Estimated by a model fitted to DFT

ferroelectric orthorhombic HfO₂, (Ta_Hf–Kᵢ) defect complex | ML-predicted HSE06 hybrid DFT (remark: shallow levels aren't counted) | transition level above valence band (+2/+1): 4.45 eV
4H-SiC, (F_C–O_C) defect complex | ML-HSE06 hybrid DFT (remark: shallow levels aren't counted) | transition level above valence band (+1/0): 2.64 eV
β-Ga2O3 (C2/m), Sb on Ga's site next to interstitial Cu | estimated HSE06 hybrid DFT (remark: shallow levels aren't counted) | transition level above valence band (+3/+1): 2.91 eV
wurtzite AlN (P63mc), B on Al's site next to Mn on Al's site | estimated HSE06 hybrid DFT (remark: shallow levels aren't counted) | transition level above valence band (+2/+1): 0.84 eV
HfZrO₄ (#7), (Lu_Zr–W_Hf) defect complex, long-range-ordered alloy | ML-predicted HSE06 hybrid DFT (remark: shallow levels aren't counted) | transition level above valence band (-1/-2): 4.88 eV